The following values are all machine-learning estimates of the named functional's results, rather than calculations or measurements. Some random noise has been added.

Note on the 1NN complex of one Li atom in an interstitial position with a substitutional Br atom in silicon (remark: all defects neutral): pairwise binding energy with ML-estimated HSE06 is about 0.99 eV.
Turning to a pair of adjacent defects in SiGe comprising a single Sc interstitial and Cu at a site normally held by Ge (remark: all defects neutral), the ML-estimated HSE06 pairwise binding energy amounts to about 2.9 eV.
The table lists the ML-estimated HSE06 pair stabilization energy (energy saved by combining two neutral defects into a neutral complex) for the Pd_i defect immediately neighbouring an interstitial N atom in Ge as 1.3 eV.
Estimated interstitial trapping energy (energy before capture minus energy after, neutral charge states throughout) for a vacancy with two Sb on neighbouring lattice sites in germanium after capturing interstitial Zr (ML-estimated HSE06): 2.3 eV.
If ML-estimated HSE06 is used for the complex formed when interstitial Na joins the S2V cluster in germanium, the resulting interstitial trapping energy (energy before capture minus energy after, neutral charge states throughout) is 2.31 eV.
Note on the defect in germanium made by adding interstitial Nb to the vacancy-centred P3V cluster: trap binding energy (last interstitial only, all species neutral, positive if trapped) with ML-estimated HSE06 is 3.01 eV.
With ML-estimated HSE06, the total binding energy (fully separated minus clustered, neutral charge states throughout) for a vacancy whose nearest neighbours include one Al and one C in Si (Fd-3m) is 1.83 eV.
In this work, the trapping energy (energy released when the neutral cluster binds one more neutral interstitial) for the complex formed when the B_i defect joins a complex of one vacancy and two Te on adjoining lattice sites in silicon at the ML-estimated HSE06 level is 3.8 eV.
This section concerns Mg on a host lattice site directly beside Ca on a host lattice site in Si (Fd-3m), whose pair stabilization energy (energy saved by combining two neutral defects into a neutral complex) in ML-estimated HSE06 is about 2.7 eV.
Turning to Si with As on a host lattice site sitting right next to Fe on a host lattice site, the ML-estimated HSE06 complex binding energy (sum of the two neutral formation energies minus that of the neutral pair) amounts to 1.53 eV.
For the Mn-on-Ge substitution paired with an extra S atom between lattice sites at nearest-neighbour distance in Ge (Fd-3m) (remark: all defects neutral), the pair binding energy expected from ML-estimated HSE06 is about 1.35 eV.
Here the defect binding energy (pair and separate parts all uncharged, positive means bound) for one Hf atom in an interstitial position in the first coordination shell of Y at a site normally held by Si in silicon is given by ML-estimated HSE06 as 2.7 eV.
